According to ML-r²SCAN, SmCoAl4Si2 [R-3] has a worst-axis ρ0λ of 41.0 ×10⁻¹⁶ Ω m².
At the ML-r²SCAN level, Cu2Co3Sn2 [R3m] shows a worst-axis ρ0λ of 18.8 ×10⁻¹⁶ Ω m².
At the ML-r²SCAN level, Ag4Au2Ga [P-1] shows a worst-axis ρ0λ of 14.8 ×10⁻¹⁶ Ω m².
At the ML-r²SCAN level, La3Br [Cmmm] shows a worst-axis ρ0λ of 26.1 ×10⁻¹⁶ Ω m².
According to ML-r²SCAN, Ba5Al5Sb [P-6m2] has a worst-axis ρ0λ of 197 ×10⁻¹⁶ Ω m².
According to ML-r²SCAN, VGaSi2 [P4/nmm] has a worst-axis ρ0λ of 46.9 ×10⁻¹⁶ Ω m².
According to ML-r2SCAN+rVV10, Sr8Mn3O [R-3m] has a worst-axis ρ0λ of 75 ×10⁻¹⁶ Ω m².
At the ML-r²SCAN level, ordered Ta0.5Nb2.5In [P-4m2] shows a worst-axis ρ0λ of 11.7 ×10⁻¹⁶ Ω m².
At the ML-r²SCAN level, Hf3Zr6Ni2As8 [P6mm] shows a worst-axis ρ0λ of 61 ×10⁻¹⁶ Ω m².
At the ML-r²SCAN level, La6YSi2 [C2/m] shows a worst-axis ρ0λ of 43.3 ×10⁻¹⁶ Ω m².
According to ML-r²SCAN, Sc3Cu2Ge3 [Cmcm] has a worst-axis ρ0λ of 35.5 ×10⁻¹⁶ Ω m².
According to ML-r²SCAN, Sc3Ga [I4/mmm] has a worst-axis ρ0λ of 27.1 ×10⁻¹⁶ Ω m².
At the ML-r²SCAN level, Sc4RuHg3 [P4/mmm] shows a worst-axis ρ0λ of 18.1 ×10⁻¹⁶ Ω m².
At the ML-r²SCAN level, trivanadium silicide [Pnma] shows a worst-axis ρ0λ of 25.4 ×10⁻¹⁶ Ω m².
According to ML-r²SCAN, Mg6Sc6Mn3AlRu3 [I4/mmm] has a worst-axis ρ0λ of 60 ×10⁻¹⁶ Ω m².
According to ML-r²SCAN, Ti6RhSn2 [P-62m] has a worst-axis ρ0λ of 61 ×10⁻¹⁶ Ω m².
According to ML-r2SCAN+rVV10, Zn2SnSb2Te [R3m] has a worst-axis ρ0λ of 624 ×10⁻¹⁶ Ω m².
According to ML-r²SCAN, Sr3HfPt4 [P4/mmm] has a worst-axis ρ0λ of 38.5 ×10⁻¹⁶ Ω m².
At the ML-r²SCAN level, UCrSi3 [P63/mcm] shows a worst-axis ρ0λ of 45.8 ×10⁻¹⁶ Ω m².
At the ML-r²SCAN level, BaPd2Al9 [P6/mmm] shows a worst-axis ρ0λ of 22.8 ×10⁻¹⁶ Ω m².
According to ML-r²SCAN, Zr9Sc3AlZn3Ga4 [Cmcm] has a worst-axis ρ0λ of 53 ×10⁻¹⁶ Ω m².
At the ML-r²SCAN level, CsBe2Zn2Ga2 [C2/m] shows a worst-axis ρ0λ of 100 ×10⁻¹⁶ Ω m².
According to ML-r²SCAN, CoNiIrPt [I-4m2] has a worst-axis ρ0λ of 10.7 ×10⁻¹⁶ Ω m².
According to ML-r2SCAN+rVV10, Ba3Sr5Sn3P6 [P4/nmm] has a worst-axis ρ0λ of 503 ×10⁻¹⁶ Ω m².
According to ML-r²SCAN, Hf2NiRhCu2Al2 [P-4m2] has a worst-axis ρ0λ of 14.2 ×10⁻¹⁶ Ω m².
According to ML-r²SCAN, V2In3Ag7Au9 [P-1] has a worst-axis ρ0λ of 29.7 ×10⁻¹⁶ Ω m².
According to ML-r²SCAN, Ca3Cu3Zn [C2/m] has a worst-axis ρ0λ of 26.9 ×10⁻¹⁶ Ω m².
At the ML-r2SCAN+rVV10 level, Ba7SrNi14Bi14Pd [R-3m] shows a worst-axis ρ0λ of 54 ×10⁻¹⁶ Ω m².
At the ML-r²SCAN level, YCuGaSi [R3m] shows a worst-axis ρ0λ of 21.3 ×10⁻¹⁶ Ω m².
According to ML-r²SCAN, Y6RhS4 [Cmcm] has a worst-axis ρ0λ of 54 ×10⁻¹⁶ Ω m².
At the ML-r²SCAN level, La2Pd4GaSn3 [P-4m2] shows a worst-axis ρ0λ of 29.6 ×10⁻¹⁶ Ω m².
At the ML-r²SCAN level, NbCo2B2 [I4/mmm] shows a worst-axis ρ0λ of 11.0 ×10⁻¹⁶ Ω m².